To the reader: each result here is what a machine-learned model estimates the named functional would give, not a calculation or measurement. Some random noise has been added.

Modelling the complex formed by a Ni substitutional on Cu and a Cu monovacancy in dicopper oxide (Pn-3m, No. 224) with surrogate HSE06 hybrid DFT, one finds that the Eb (neutral pair from neutral constituents, positive means attraction) is about 1.68 eV.
Next is the Se_O-N_O associate in fluorite ceria, where surrogate HSE06 hybrid DFT puts the pair binding energy (neutral pair from neutral constituents, positive means attraction) at 0.0 eV.
Checked the surrogate HSE06 hybrid DFT E_bind (neutral defects, positive means attraction) for a complex of nitrogen on the oxygen site and a boron interstitial in rutile TiO₂ and got 3.11 eV.
For the complex formed by a fluorine atom occupying a phosphorus lattice site and a nitrogen atom occupying a phosphorus lattice site in ZB InP, we find the surrogate HSE06 hybrid DFT complex binding energy (isolated defects minus complex) for neutral defects to be about 0.8 eV.
For a Bi-for-B substitution adjacent to a Bi-for-N substitution (BiB–BiN) in hexagonal boron nitride, the binding energy E<sub>b</sub> (positive = bound) for neutral pair from neutral constituents at the surrogate HSE06 hybrid DFT level of theory is about 2.6 eV.
